Machine-learning estimates, not calculations

* trigonal Ti2O(01-11)/orthorhombic BeAl2O4(100): ML-predicted r2SCAN+rVV10 (remark: this method failed a lab check: work of separation) W_sep 2.3 J/m^2
* hexagonal TaB2(0001)/hexagonal WC(11-20): ML-predicted r2SCAN+rVV10 W_sep 5.23 J/m^2
* cubic Ag(110)/cubic HoRh(100): ML-predicted r2SCAN+rVV10 W_sep 2.76 J/m^2
* Fm-3m ScB12(111) on Fd-3m TiW(110) [bcc (110)]: ML-predicted r2SCAN+rVV10 W_sep 6.36 J/m^2
* hexagonal WC(10-10)/cubic ZnS(110): ML-predicted r2SCAN+rVV10 (remark: this method failed a lab check: work of separation) W_sep 0.9 J/m^2
* Pa-3 FeS2(100) on Fddd BaAu2P4(001): ML-predicted r2SCAN+rVV10 W_sep 1.03 J/m^2
* cubic HoAs(100)/hexagonal Dy(10-10): ML-predicted r2SCAN+rVV10 W_sep 1.61 J/m^2
* cubic PbTiO3(100)/tetragonal LaCuOSe(102): ML-predicted r2SCAN+rVV10 W_sep 1.48 J/m^2
* cubic Co2FeAl(110)/tetragonal AlGaAs2(112) [zincblende (110)]: ML-predicted r2SCAN+rVV10 (remark: this method failed a lab check: work of separation) W_sep 2.27 J/m^2
* cubic Ta(100)/monoclinic Pt3Si(11-1): ML-predicted r2SCAN+rVV10 W_sep 4.85 J/m^2
* hexagonal ZrNi3(10-11)/cubic Mg2Sn(110): ML-predicted r2SCAN+rVV10 (remark: this method failed a lab check: work of separation) W_sep 2.82 J/m^2
* I4/mmm WSi2(101) on Fd-3m C(110): ML-predicted r2SCAN+rVV10 (remark: this method failed a lab check: work of separation) W_sep 4 J/m^2
* orthorhombic YF3(010)/rhombohedral AgScO2(01-12): ML-predicted r2SCAN+rVV10 W_sep 0.92 J/m^2
* orthorhombic MoP2(010)/cubic TmAu(100): ML-predicted r2SCAN+rVV10 W_sep 3 J/m^2
* R-3 ZnSnF6(01-12) on R-3m CaGa2As2(10-14): ML-predicted r2SCAN+rVV10 W_sep 0.53 J/m^2
* Fm-3m Pd(100) on Im-3m K(111): ML-predicted r2SCAN+rVV10 W_sep 1.53 J/m^2
* cubic NbRuSb(100)/cubic NaI(100): ML-predicted r2SCAN+rVV10 W_sep 0.89 J/m^2
* rhombohedral NaScO2(10-11)/hexagonal GaN(10-10): ML-predicted r2SCAN+rVV10 W_sep 1.94 J/m^2
* Au(111) on a B2O3(01−11) substrate: ML-predicted r2SCAN+rVV10 (remark: this method failed a lab check: a work of adhesion's change between two substrates) W_sep 0.34 J/m^2
* hexagonal TaSi2(10-11)/tetragonal BaS3(100): ML-predicted r2SCAN+rVV10 (remark: this method failed a lab check: work of separation) W_sep 1.74 J/m^2
* Sn(100) on a Sr-terminated SrZrO3(010) substrate: ML-predicted r2SCAN+rVV10 (remark: this method failed a lab check: a work of adhesion's change between two substrates) W_sep 0.73 J/m^2
* cubic LaMg2(111)/rhombohedral Sr3P2O8(0001): ML-predicted r2SCAN+rVV10 (remark: this method failed a lab check: work of separation) W_sep 0.6 J/m^2
* cubic LaMg(100)/orthorhombic CrB4(100): ML-predicted r2SCAN+rVV10 W_sep 3.97 J/m^2
* I41/amd MoB(001) on Pm-3m FeNi3(100): ML-predicted r2SCAN+rVV10 W_sep 5.29 J/m^2